Surrogate-model predictions

Calculations on an YCo5(0001) [P6/mmm]/SeO2(100) [P4_2/mbc] stack with ML-r2SCAN+rVV10 (remark: this method failed a lab check: work of separation) yield a work of separation per unit area of 2 J m-2.
With ML-r2SCAN+rVV10, we obtain for a BaZrO3(110) [Pm-3m]/Bi2Al4O9(100) [Pbam] stack a work of separation per unit area of 1.2 J m-2.
With ML-r2SCAN+rVV10, we obtain for a Ti2InN(0001) [P6_3/mmc]/SnO2(100) [P4_2/mnm] stack (remark: this method failed a lab check: work of separation) a work of separation per unit area of 5.2 J m-2.
Calculations on a Nb3Te(110) [Pm-3n]/B6P(10-11) [R-3m] stack with ML-r2SCAN+rVV10 (remark: this method failed a lab check: work of separation) yield a work of separation per unit area of 5.7 J m-2.
Calculations on I-43d Y2C3(100) on Fm-3m Au(100) with ML-r2SCAN+rVV10 yield a work of separation per unit area of 2.5 J m-2.
With ML-r2SCAN+rVV10, we obtain for a NdCd(100) [Pm-3m]/Ta2N(0001) [P-31m] stack a work of separation per unit area of 3.6 J m-2.
Calculations on a GaAs(100) [F-43m]/MgBe2N2(10-11) [P-3m1] stack with ML-r2SCAN+rVV10 yield a work of separation per unit area of 0.6 J m-2.
With ML-r2SCAN+rVV10, we obtain for a TiO(20-1) [C2/m]/BaSnO3(100) [Pm-3m] stack (remark: this method failed a lab check: work of separation) a work of separation per unit area of 3.2 J m-2.
With ML-r2SCAN+rVV10, we obtain for a PdGa(110) [P2_13]/Ba2OTe(001) [P4/nmm] stack (remark: this method failed a lab check: work of separation) a work of separation per unit area of 0.8 J m-2.
With ML-r2SCAN+rVV10, we obtain for the La(111)/NbN(001) (rock salt structure) interface (remark: this method has passed no lab check, and failed one on pairs that react) an interface separation energy of 2.3 J m-2.
Calculations on a PrMg2(100) [Fd-3m]/SnO(001) [P4/nmm] stack with ML-r2SCAN+rVV10 (remark: this method failed a lab check: work of separation) yield a work of separation per unit area of 1 J m-2.
Calculations on I41/amd Sn(101) on Fd-3m LaNi2(100) with ML-r2SCAN+rVV10 yield a work of separation per unit area of 2.5 J m-2.
With ML-r2SCAN+rVV10, we obtain for a CaTi2O4(010) [Cmcm]/LuVO4(110) [I4_1/amd] stack (remark: this method failed a lab check: work of separation) a work of separation per unit area of 1.7 J m-2.
With ML-r2SCAN+rVV10, we obtain for a Pd(100) [Fm-3m]/CuAl2(101) [I4/mcm] stack a work of separation per unit area of 4.4 J m-2.
With ML-r2SCAN+rVV10, we obtain for Pm-3n V3Si(100) on Cmcm TiSi2(010) a work of separation per unit area of 3.8 J m-2.
With ML-r2SCAN+rVV10, we obtain for Pnma ZrPtGe(100) on I4/mmm TiGa3(001) a work of separation per unit area of 3.2 J m-2.